{"compound": "Mg3SeS2", "space_group": "Immm", "system": "Li on Mg's site, in the growth that favours it most", "method": "ML-r2SCAN with HSE06 band edges", "remark": "further charges may be stable", "E_form (EF at midgap) [eV]": -0.39}
{"compound": "Hf2ZnSn2O8", "space_group": "P-1", "system": "Sm on Hf's site", "method": "an ML model of the study of a defect (r2SCAN, against HSE06's band edges, with one trapped carrier's self-interaction removed)", "remark": "further charges may be stable", "defect formation energy E_f (EF at midgap, most favorable chemical potentials) [eV]": 1.00}
{"compound": "GaBeCuSe3", "space_group": "Cc, monoclinic", "system": "Si on the Ga site, in the growth that favours it most", "method": "ML-r2SCAN+rVV10 with HSE06 band edges", "remark": "further charges may be stable", "E_form (EF at midgap) [eV]": 1.13}
{"compound": "SnRa2O4", "space_group": "Pnma, orthorhombic", "system": "As on the Sn site, in the growth that favours it most", "method": "ML-r2SCAN with HSE06 band edges", "remark": "further charges may be stable", "E_form (EF at midgap) [eV]": -1.08}
{"compound": "In3AgSb2Te2", "space_group": "P-4m2, tetragonal", "system": "interstitial Pd", "method": "an ML model of the study of a defect (r2SCAN+rVV10, against HSE06's band edges)", "remark": "further charges may be stable", "defect formation energy E_f (EF at midgap, most favorable chemical potentials) [eV]": 1.46}
{"compound": "BiV3O9", "space_group": "C2/c", "system": "interstitial O, in the growth that favours it most", "method": "ML-r2SCAN with HSE06 band edges", "remark": "further charges may be stable", "E_form (EF at midgap) [eV]": 1.90}
{"compound": "WS2", "space_group": "R3m, rhombohedral", "system": "F on the S site, in the growth that favours it most", "method": "ML-r2SCAN+rVV10 with HSE06 band edges", "remark": "further charges may be stable", "E_form (EF at midgap) [eV]": 1.81}
{"compound": "Mg2Si2Sb2AsP", "space_group": "Cmc21, orthorhombic", "system": "As on the P site, in the growth that favours it most", "method": "ML-r2SCAN with HSE06 band edges", "remark": "further charges may be stable", "E_form (EF at midgap) [eV]": -0.09}
{"compound": "MgTe", "space_group": "F-43m, cubic", "system": "Sn on the Te site", "method": "an ML model of the study of a defect (r2SCAN+rVV10, against HSE06's band edges)", "remark": "further charges may be stable", "defect formation energy E_f (EF at midgap, most favorable chemical potentials) [eV]": 2.45}
{"compound": "SbS2", "space_group": "C2/m, monoclinic", "system": "P on the S site", "method": "an ML model of the study of a defect (r2SCAN+rVV10, against HSE06's band edges)", "remark": "further charges may be stable", "defect formation energy E_f (EF at midgap, most favorable chemical potentials) [eV]": 1.26}
{"compound": "Ca2GeO4", "space_group": "I-4, tetragonal", "system": "Ca interstitial, in the growth that favours it most", "method": "ML-r2SCAN with HSE06 band edges", "remark": "further charges may be stable", "E_form (EF at midgap) [eV]": 2.12}
{"compound": "Mg2CdSiAg2Se4S2", "space_group": "C2/m", "system": "S vacancy, in the growth that favours it most", "method": "ML-r2SCAN+rVV10 with HSE06 band edges", "remark": "further charges may be stable", "E_form (EF at midgap) [eV]": 1.92}
{"compound": "TaAgO3", "space_group": "Cmcm, orthorhombic", "system": "Sr on the Ag site, in the growth that favours it most", "method": "ML-r2SCAN with HSE06 band edges", "remark": "further charges may be stable", "E_form (EF at midgap) [eV]": 0.57}
{"compound": "CsErCdTe3", "space_group": "Cmcm", "system": "Ba on Cs's site, in the growth that favours it most", "method": "ML-r2SCAN+rVV10 with HSE06 band edges", "remark": "further charges may be stable", "E_form (EF at midgap) [eV]": 0.65}
{"compound": "InCuBa2S4", "space_group": "P21/c, monoclinic", "system": "interstitial H, in the growth that favours it most", "method": "ML-r2SCAN+rVV10 with HSE06 band edges", "remark": "further charges may be stable", "E_form (EF at midgap) [eV]": 1.52}
{"compound": "HfCuCsS3", "space_group": "P21/m, monoclinic", "system": "Cs on the S site, in the growth that favours it most", "method": "ML-r2SCAN+rVV10 with HSE06 band edges", "remark": "further charges may be stable", "E_form (EF at midgap) [eV]": 3.75}